Values estimated by a neural network

ML-r2SCAN run on orthorhombic Ba3RhZn [#59] finished: room-temperature resistivity = 94 micro-ohm cm
ML-r2SCAN run on rhombohedral Sc2GaB6 [#166] finished: room-temperature resistivity = 14.4 micro-ohm cm
ML-r2SCAN run on tetragonal Pt2Zn4Ga [#139] finished: room-temperature resistivity = 12.9 micro-ohm cm
ML-PBEsol + spin-orbit coupling run on tetragonal CaMg7Sn24 [#137] finished: room-temperature resistivity = 53 micro-ohm cm
ML-r2SCAN run on rhombohedral La2Au6Ga3 [#167] finished: room-temperature resistivity = 107 micro-ohm cm
ML-PBEsol run on trigonal V2As [#162] finished: room-temperature resistivity = 96 micro-ohm cm
ML-r2SCAN run on rhombohedral ZrNb2Ti2 [#166] finished: room-temperature resistivity = 93 micro-ohm cm
ML-r2SCAN run on orthorhombic NCo [#63] finished: room-temperature resistivity = 25.7 micro-ohm cm
ML-r2SCAN run on tetragonal Ta2Zn4CoIr [#75] finished: room-temperature resistivity = 45.1 micro-ohm cm
ML-r2SCAN run on LuHg [Pm-3m] finished: room-temperature resistivity = 20.6 micro-ohm cm
ML-PBEsol + spin-orbit coupling run on hexagonal Hf6PtPd2 [#189] finished: room-temperature resistivity = 92 micro-ohm cm
ML-r2SCAN run on tetragonal ZrPbTe [#129] finished: room-temperature resistivity = 44.4 micro-ohm cm